Output of a DFT surrogate for materials that may not exist (not calculations)

## LiAc2SbO6 (P2_1/c, no. 14), neutral O vacancy (V(O)), O-rich chemical potentials
ML-DFT-r2SCAN results
E_f: 4.43 eV

## V3Ge (211) surface (Pm-3m, no. 221)
ML-DFT-r2SCAN results
γ_surf: 2.38 J/m2

## Th3S2F4 (Pca2_1, no. 29)
ML-DFT-r2SCAN results
modulus of rigidity: 44.6 GPa

## Ba4Hf3O10 (I4/mmm, no. 139), Ta substitutional on Hf (Ta(Hf))
ML-DFT-HSE06 results
remark: further charges may be stable
(-1/0) level relative to the valence band maximum: 4.88 eV

## Y8InSe4 (I4/m, no. 87)
ML-DFT-r2SCAN results
ΔEf: -1.30 eV atom⁻¹

## Ca3ScRh8 (R3m, no. 160)
ML-DFT-r2SCAN results
bulk elastic modulus: 148 GPa

## YPd3 (110) on top of CaGa2P2 (10-10) (P6_3/mmc)
ML-r2SCAN+rVV10 with HSE06 band edges results
remark: this method failed a lab check
φBn: 1.25 eV

## KxNa1−xNbO3 (x = 0.5)/SrSnO3 (substrate: SrTiO3(001))
an ML model of a dielectric-dependent hybrid+SOC results
remark: this method failed a lab check
Ev(K0.5Na0.5NbO3) - Ev(SrSnO3): 0.66 eV

## SrSnV2O8 (C2/c)
ML-DFT-r2SCAN results
bulk elastic modulus: 59 GPa

## CrWSO7 (Amm2)
ML-r2SCAN and r2SCAN+rVV10 results
high-frequency dielectric constant ε∞: 4.14

## ordered Hg0.5Cd0.5Te (P3m1, no. 156), La substitutional on Hg (La(Hg))
ML-DFT-HSE06 results
remark: further charges may be stable
(0/+1) level relative to the valence band maximum: 0.61 eV

## PbTa3S6 (P63/mcm)
ML-r2SCAN+rVV10 results
ΔEf: -1.20 eV atom⁻¹

## Ba2Mn2O5 (Pbam, no. 55)
ML-r2SCAN+U and HSE06 results
high-frequency dielectric constant ε∞: 4.97

## Re in the Ta matrix (T = 500 K)
ML-DFT-r2SCAN results
Gibbs energy of GB segregation: -0.16 eV

## Ta3Ti5Mn4AlCo (R3m), (01-18) surface
ML-DFT-r2SCAN results
WF: 4.22 eV

## Si5Se6 (F-43m, no. 216)
ML-r2SCAN and r2SCAN+rVV10 results
high-frequency dielectric constant ε∞: 6.46

## δ-MoN-type MoN (0001)/Ir (001) interface
ML-r2SCAN+rVV10 results
remark: this method failed a lab check
work of separation: 4.10 J/m2

## Cd2Si3O8 (102) surface (P2_1/c, no. 14), from the bulk band edges
ML-DFT-HSE06 results
ionisation energy: 8.44 eV

## CaLaZn3 (I4mm, no. 107), paired Ca-on-Zn and Zn-on-Ca antisites, charge: 0
ML-DFT-r2SCAN results
antisite pair formation energy (nearby sites): 1.39 eV

## RhTe2/1L-GaS junction
ML-r2SCAN+rVV10 results
unrelaxed work of adhesion: 0.24 J/m2

## rock salt-type LiCl (110)/Ir (111) interface
ML-r2SCAN+rVV10 with HSE06 band edges results
φBn: 4.38 eV

## Sc2SeS2 (Immm, no. 71), N substitutional on S (N(S))
ML-r2SCAN with HSE06 band edges results
remark: further charges may be stable
(-1/0) level relative to the valence band maximum: 0.07 eV

## Na3Li9Te2MoO15 (C2, no. 5), absolute temperature 300 K
ML-r2SCAN+U results
lattice thermal conductivity κl in the absence of isotopic disorder: 2.28 W/(m·K)

## Pd (100)/1L-ZrS3 junction
ML-r2SCAN+rVV10 results
unrelaxed work of adhesion: 2.33 J/m2

## Cs2(SH)I (P21/m)
ML-r2SCAN+rVV10 results
ΔEf: -1.25 eV atom⁻¹

## a-Sn34Se56S10
an ML model of a learned potential results
density: 4.72 g/cm³

## Cs3TlPt4Cl12 (P2_1/c, no. 14)
ML-r2SCAN and r2SCAN+rVV10 results
high-frequency dielectric constant ε∞: 3.67

## SrCa2Si3O9 (P-1, no. 2), Br substitutional on O (Br(O))
ML-DD-RSH-CAM results
remark: further charges may be stable
(-1/0) level relative to the valence band maximum: 6.91 eV

## NbSe2 (0001) on top of KZnF3 (100)
ML-r2SCAN+rVV10 with HSE06 band edges results
remark: this method failed a lab check
φBn: 4.29 eV

## Au (111) on top of Li3Sb (111)
ML-r2SCAN+rVV10 with HSE06 band edges results
remark: this method failed a lab check
φBn: 0.93 eV

## Pd3Te4 (C2/m, no. 12)
ML-DFT-r2SCAN results
predicted band-gap energy: 0.00 eV

## Ti2WPd (Fm-3m, no. 225), neutral Ti vacancy (V(Ti)), Ti-rich chemical potentials
ML-DFT-r2SCAN results
E_f: 3.06 eV